Surrogate-model predictions

## cubic BN, C atom occupying a B site next to a F atom occupying a N site
ML-estimated HSE06 results
complex binding energy, C_B(+1) + F_N(+2) → C_B–F_N(+3): -1.74 eV

## bulk 2H-MoS2, Ga on S's site next to interstitial Cl
ML-HSE06 results
pair binding energy at total charge -1: 0.68 eV

## silicon, Bi_Si-Cl_i complex
ML-predicted HSE06 results
binding energy (attraction positive) for Bi_Si(+1) + Cl_i(+1) → Bi_Si–Cl_i(+2): -0.37 eV

## α-quartz SiO2, substitutional Y on the Si sublattice next to an extra, interstitial Na atom
ML-HSE06 results
neutral complex dissociation energy: 6.87 eV

## β-Ga2O3, single Hf atom replacing Ga with a single Fe atom replacing Ga as its nearest neighbour
ML-HSE06 results
reaction energy gain for Fe_Ga(0) + Hf_Ga(+1) → Fe_Ga–Hf_Ga(+1): 0.06 eV

## wurtzite GaN, single F atom replacing N as a nearest neighbour of Cl substituting for N
ML-estimated HSE06 results
E_B (neutral): 0.82 eV

## polar orthorhombic HfO2, Fe_Hf-Cr_i pair
estimated HSE06 results
fixed-charge binding energy (q = -3): 0.32 eV

## orthorhombic Si2N2O, nearest-neighbour pair of Mg at a site normally held by Si and Mg at a site normally held by Si
estimated HSE06 results
binding energy (positive if they attract) (Mg_Si(-1) + Mg_Si(-1) → Mg_Si–Mg_Si(-2)): 0.31 eV

## 4H-SiC, tellurium atom occupying a silicon site beside a Ga_Si substitution
ML-predicted HSE06 results
neutral binding energy: 2.63 eV

## hafnon, HfSiO4, B_Hf-Be_Hf pair
surrogate HSE06 results
binding energy for E_F pinned at mid-gap: -0.18 eV

## Hf0.5Zr0.5O2 in hafnia's polar orthorhombic form, with Hf and Zr in alternate (001) planes, nearest-neighbour pair of a single W atom replacing Hf and Ta at a site normally held by Hf
ML-predicted HSE06 results
binding energy (positive if they attract) (Ta_Hf(-2) + W_Hf(-3) → Ta_Hf–W_Hf(-5)): 0.05 eV

## α-Al2O3, N_O-Li_i pair
surrogate HSE06 results
complex binding energy for total charge -2: 0.03 eV